Estimates for ideal, clean interfaces

Q: What does surrogate r2SCAN+rVV10 give for Ti(0001) deposited on Ta2Si(101) (remark: this method has passed no lab check, and failed one on pairs that react)?
A: The work of separation is 4.81 J/m².

Q: What does surrogate r2SCAN+rVV10 give for a film of Li(110) on LaZn5(11-21)?
A: The work of separation is 1.63 J/m².

Q: What does surrogate r2SCAN+rVV10 give for a film of NiSi2(110) on NaCl(100) (remark: this method failed a lab check: work of separation)?
A: The work of separation is 0.27 J/m².

Q: What does surrogate r2SCAN+rVV10 give for a film of W2C(111) on TaO2(110)?
A: The work of separation is 2.58 J/m².

Q: What does surrogate r2SCAN+rVV10 give for TiN(001) deposited on Nb-terminated NbB2(0001) (remark: this method has passed no lab check, and failed one on pairs that react)?
A: The work of separation is 3 J/m².

Q: What does surrogate r2SCAN+rVV10 give for Li(110) deposited on B-terminated AlB2(0001) (remark: this method has passed no lab check, and failed one on pairs that react)?
A: The work of separation is 3.57 J/m².

Q: What does surrogate r2SCAN+rVV10 give for a film of InS(010) on cubic GeTe(110)?
A: The work of separation is 0.3 J/m².

Task: estimate the surrogate r2SCAN+rVV10 result for a film of PtGe2(101) on Ca(100).
Answer: work of separation 2.2 J/m²

Q: What does surrogate r2SCAN+rVV10 give for a film of MgCu2(111) on cubic ZrO2(111) (remark: this method failed a lab check: work of separation)?
A: The work of separation is 1.05 J/m².

Q: What does surrogate r2SCAN+rVV10 give for Zr(0001) deposited on TaN-terminated Ta2N(11−21) (remark: this method has passed no lab check, and failed one on pairs that react)?
A: The work of separation is 4.4 J/m².

Q: What does surrogate r2SCAN+rVV10 give for a film of Gd2BiO2(103) on RbTmS2(10-14) (remark: this method failed a lab check: work of separation)?
A: The work of separation is 1.2 J/m².

Task: estimate the surrogate r2SCAN+rVV10 result for a film of CoSi(100) on Pd3S(110).
Answer: work of separation 3.32 J/m²